orthorhombic MgBa2S3 (Imm2), potassium on the barium site, at the allowed chemical potentials that minimize its formation energy / ML-r²SCAN+rVV10 with HSE06 band edges (remark: further charges may be stable) / formation energy for EF in the middle of the band gap -0.05 eV
monoclinic Ag2HgGeTeS3 (Cm), sulfur vacancy defect, at the allowed chemical potentials that minimize its formation energy / ML-r²SCAN+rVV10 with HSE06 band edges (remark: further charges may be stable) / formation energy for EF in the middle of the band gap 0.96 eV
MgZn3S4 (P-43m), interstitial S, in the growth that favours it most / ML-r²SCAN with HSE06 band edges (remark: further charges may be stable) / formation energy for EF in the middle of the band gap 1.90 eV
trigonal strontium metaantimonate (P-31m), nickel on the antimony site, at the allowed chemical potentials that minimize its formation energy / ML-r²SCAN with HSE06 band edges (remark: further charges may be stable) / formation energy for EF in the middle of the band gap 3.39 eV
Hg2CdZnS4 (I-42m), Y on Hg's site, in the growth that favours it most / ML-r²SCAN with HSE06 band edges (remark: further charges may be stable) / formation energy for EF in the middle of the band gap 0.63 eV
ZnFeCrO4 spinel (Imma), oxygen vacancy defect, at the allowed chemical potentials that minimize its formation energy / ML-r²SCAN+rVV10 with HSE06 band edges (remark: further charges may be stable) / formation energy for EF in the middle of the band gap 1.69 eV
TaON (C2/m), Ti on Ta's site, in the growth that favours it most / ML-r²SCAN with HSE06 band edges (remark: further charges may be stable) / formation energy for EF in the middle of the band gap 1.60 eV
chalcopyrite MgSiSb2, antimony on the silicon site, at the allowed chemical potentials that minimize its formation energy / ML-r²SCAN+rVV10 with HSE06 band edges (remark: further charges may be stable) / formation energy for EF in the middle of the band gap 0.78 eV
cubic Cd3BeS4 (P-43m), cadmium interstitial, at the allowed chemical potentials that minimize its formation energy / ML-r²SCAN with HSE06 band edges (remark: further charges may be stable) / formation energy for EF in the middle of the band gap 1.50 eV
orthorhombic ordered GeTe0.5S0.5 (Pmc21), germanium vacancy defect, at the allowed chemical potentials that minimize its formation energy / ML-r²SCAN+rVV10 with HSE06 band edges (remark: further charges may be stable) / formation energy for EF in the middle of the band gap -0.25 eV
monoclinic Cu2ZrSn2S5 (C2/m), phosphorus on the sulfur site, at the allowed chemical potentials that minimize its formation energy / ML-r²SCAN with HSE06 band edges (remark: further charges may be stable) / formation energy for EF in the middle of the band gap 0.63 eV
trigonal ordered CuSn0.5Si0.5Se2 (P3121), lithium interstitial defect / an ML model of the study of a defect (r²SCAN, against HSE06's band edges) (remark: further charges may be stable) / defect formation energy at mid-gap under the most favorable growth conditions 1.07 eV
trigonal beryllium sulfide (P3221), sulfur interstitial, at the allowed chemical potentials that minimize its formation energy / ML-r²SCAN+rVV10 with HSE06 band edges (remark: further charges may be stable) / formation energy for EF in the middle of the band gap 3.28 eV
rhombohedral Ge3Ir2S3 (R-3), chlorine on the sulfur site, at the allowed chemical potentials that minimize its formation energy / ML-r²SCAN with HSE06 band edges (remark: further charges may be stable) / formation energy for EF in the middle of the band gap 1.58 eV
orthorhombic FeAl4O7 (Pnma), iron interstitial, at the allowed chemical potentials that minimize its formation energy / ML-r²SCAN with HSE06 band edges (remark: further charges may be stable) / formation energy for EF in the middle of the band gap 3.48 eV
tetragonal ordered In0.75Al0.25As (I-42m), hydrogen interstitial defect, at the allowed chemical potentials that minimize its formation energy / ML-r²SCAN with HSE06 band edges (remark: further charges may be stable) / formation energy for EF in the middle of the band gap 1.69 eV
monoclinic SrPb2BiAuS5 (Cm), neodymium on the bismuth site, at the allowed chemical potentials that minimize its formation energy / ML-r²SCAN with HSE06 band edges (remark: further charges may be stable) / formation energy for EF in the middle of the band gap 0.12 eV
monoclinic ordered LiTlTe1.5Se0.5 (C2), selenium on the tellurium site, at the allowed chemical potentials that minimize its formation energy / ML-r²SCAN+rVV10 with HSE06 band edges (remark: further charges may be stable) / formation energy for EF in the middle of the band gap 0.01 eV
tetragonal Li2MgSiS4 (I-4), aluminum on the magnesium site, at the allowed chemical potentials that minimize its formation energy / ML-r²SCAN with HSE06 band edges (remark: further charges may be stable) / formation energy for EF in the middle of the band gap -0.06 eV
Cu2SiSe3 (Cc), interstitial H / an ML model of the study of a defect (r²SCAN+rVV10, against HSE06's band edges) (remark: further charges may be stable) / defect formation energy at mid-gap under the most favorable growth conditions 1.36 eV
tetragonal ordered ZnTe0.5Se0.5 (I-42d), phosphorus on the selenium site, at the allowed chemical potentials that minimize its formation energy / ML-r²SCAN+rVV10 with HSE06 band edges (remark: further charges may be stable) / formation energy for EF in the middle of the band gap 0.07 eV
tetragonal Ca3SbP (I-4m2), terbium on the calcium site / an ML model of the study of a defect (r²SCAN, against HSE06's band edges) (remark: further charges may be stable) / defect formation energy at mid-gap under the most favorable growth conditions 0.36 eV
tetragonal Ba3Ti2S7 (I4/mmm), sulfur on the titanium site, at the allowed chemical potentials that minimize its formation energy / ML-r²SCAN+rVV10 with HSE06 band edges (remark: further charges may be stable) / formation energy for EF in the middle of the band gap 1.35 eV
tetragonal BaGe2As2 (P42mc), oxygen on the arsenic site, at the allowed chemical potentials that minimize its formation energy / ML-r²SCAN+rVV10 with HSE06 band edges (remark: further charges may be stable) / formation energy for EF in the middle of the band gap 1.93 eV
triclinic Ag2CuPO4 (P1), magnesium on the copper site / an ML model of the study of a defect (r²SCAN, against HSE06's band edges) (remark: further charges may be stable) / defect formation energy at mid-gap under the most favorable growth conditions 0.96 eV
triclinic ZrZnCdSi3O10 (P-1), zirconium interstitial, at the allowed chemical potentials that minimize its formation energy / ML-r²SCAN with HSE06 band edges (remark: further charges may be stable) / formation energy for EF in the middle of the band gap 2.91 eV
triclinic La4Zr3O12 (P1), yttrium on the lanthanum site, at the allowed chemical potentials that minimize its formation energy / ML-r²SCAN with HSE06 band edges (remark: further charges may be stable) / formation energy for EF in the middle of the band gap 0.06 eV
cubic Be7ZnTe8 (F-43m), hydrogen interstitial defect / an ML model of the study of a defect (r²SCAN+rVV10, against HSE06's band edges) (remark: further charges may be stable) / defect formation energy at mid-gap under the most favorable growth conditions 1.71 eV
monoclinic Sn3GeO5 (P21), lithium on the tin site / an ML model of the study of a defect (r²SCAN, against HSE06's band edges, with one trapped carrier's self-interaction removed) (remark: further charges may be stable) / defect formation energy at mid-gap under the most favorable growth conditions 0.13 eV
LiTaO3 (R3c), W on Ta's site / an ML model of the study of a defect (r²SCAN, against HSE06's band edges) (remark: further charges may be stable) / defect formation energy at mid-gap under the most favorable growth conditions -0.71 eV
indium vanadate-III, europium on the indium site, at the allowed chemical potentials that minimize its formation energy / ML-r²SCAN with HSE06 band edges (remark: further charges may be stable) / formation energy for EF in the middle of the band gap 0.90 eV
tetragonal palladium sulfide (P42/m), lithium interstitial defect / an ML model of the study of a defect (r²SCAN, against HSE06's band edges) (remark: further charges may be stable) / defect formation energy at mid-gap under the most favorable growth conditions 0.18 eV